Surrogate-model predictions

compound  theory  remark  work of separation W_sep [J m⁻²]
Ga(010)/ZrO₂(1̄11) (baddeleyite structure) stack  ML-r2SCAN+rVV10  this method failed a lab check: a work of adhesion's change between two substrates  0.9
cubic RbBr(100) with a tetragonal W₅Si₃(100) overlayer  ML-r2SCAN+rVV10  this method failed a lab check: work of separation  0.6
tetragonal Ca₄As₂O(101) with a rhombohedral NaYS₂(0001) overlayer  ML-r2SCAN+rVV10  -  0.9
P4/nmm ZrSiSe(001) on P42/mnm MgTa2O6(101)  ML-r2SCAN+rVV10  this method failed a lab check: work of separation  0.3